Machine-learning estimates, not calculations

Formula, Theory, Remark, W_sep [J m⁻²]
cubic NbC(100) deposited on tetragonal MgF₂(110), ML-predicted r²SCAN+rVV10, this method failed a lab check: work of separation, 0.8
perovskite Ti₃AlC(111) deposited on orthorhombic SrZnO₂(001), ML-predicted r²SCAN+rVV10, this method failed a lab check: work of separation, 3.1
orthorhombic Pd₂B(101) deposited on orthorhombic CaH₂(001), ML-predicted r²SCAN+rVV10, this method failed a lab check: work of separation, 1.4
tetragonal BaNb₄O₆(001) deposited on hexagonal NbN(101̄0), ML-predicted r²SCAN+rVV10, -, 2.3
bcc Na(100) deposited on tetragonal TiAl(110), ML-predicted r²SCAN+rVV10, -, 0.9
R-3m RbTbS2(10-11) on Fm-3m BaO(100), ML-predicted r²SCAN+rVV10, -, 0.4
Pnma Cr3C(011) on I41/amd Sn(110), ML-predicted r²SCAN+rVV10, -, 2.9
Pnma NiSi(001) on P21/m HfTe3(001), ML-predicted r²SCAN+rVV10, -, 1
hexagonal SrAg₅(101̄0) deposited on zircon-type TaBO₄(110), ML-predicted r²SCAN+rVV10, this method failed a lab check: work of separation, 1.2
tetragonal Nb₅Se₄(100) deposited on fcc Cu(100), ML-predicted r²SCAN+rVV10, -, 1
rhombohedral PtTe(0001) deposited on hexagonal AlB₂(0001), ML-predicted r²SCAN+rVV10, -, 0.8
hexagonal V₂AlC(101̄0) deposited on hexagonal SrCuAs(101̄0), ML-predicted r²SCAN+rVV10, this method failed a lab check: work of separation, 0.9
Fm-3m Th(100) on Pm-3m HoTl(100), ML-predicted r²SCAN+rVV10, -, 2.4
P42/mnm CrO2(100) on Ama2 Sr2SnS4(100), ML-predicted r²SCAN+rVV10, this method failed a lab check: work of separation, 0.6
cubic PbSe(100) deposited on α-Mg₃Sb₂(101̄1), ML-predicted r²SCAN+rVV10, -, 0.7
MAX-phase Ti₂AlN(0001) deposited on hexagonal Mg(101̄1), ML-predicted r²SCAN+rVV10, -, 2.8
cubic Cu₃Au(100) deposited on triclinic HfZrO₄(001) [baddeleyite (001)], ML-predicted r²SCAN+rVV10, this method failed a lab check: work of separation, 1.5
orthorhombic SrSi₆N₈(100) deposited on trigonal SrMg₂Bi₂(101̄1), ML-predicted r²SCAN+rVV10, -, 1.3
trigonal GaPO₄(101̄0) deposited on orthorhombic FeP₂(010), ML-predicted r²SCAN+rVV10, -, 0.8
fcc Al(100) deposited on tetragonal LaCuOS(101), ML-predicted r²SCAN+rVV10, this method failed a lab check: work of separation, 1.1
C15 YPt₂(110) deposited on cubic PdCu₃(110), ML-predicted r²SCAN+rVV10, -, 3.9
I-42m Ag2BaGeS4(001) on Fm-3m MgO(100), ML-predicted r²SCAN+rVV10, -, 0.4
Cmc21 Si2N2O(110) on R-3m BaNiF6(10-10), ML-predicted r²SCAN+rVV10, -, 1.8
cubic YbHg(111) deposited on trigonal HfTe₂(0001), ML-predicted r²SCAN+rVV10, -, 1.2